Compound	Method	Density [g/cm³]
a-TaGeMgON (18.9 at.% Ta, 10 at.% Ge, 8.1 at.% Mg, 38.4 at.% O and 24.6 at.% N)	an ML model of a learned potential	6.09
amorphous Sc57Sr33Si10 oxide	an ML model of a learned potential	3.92
a-Te-Si-Ge-Se (16 at.% Si, 15 at.% Ge and 10 at.% Se, balance Te)	an ML model of a learned potential	4.63
a-S-Ga-Ge (16 at.% Ga and 3 at.% Ge, balance S)	an ML model of a learned potential	2.44
amorphous silicon lanthanum oxide (La/(Si+La) = 0.49)	an ML model of a learned potential	4.50
amorphous Si52Ta38Al10 oxynitride with 31% N	an ML model of a learned potential	4.72
a-Te-S-As-Ge (25 at.% S, 13 at.% As and 9 at.% Ge, balance Te)	an ML model of a learned potential	4.70
a-Se-Te-Ge (41 at.% Te and 10 at.% Ge, balance Se)	an ML model of a learned potential	4.84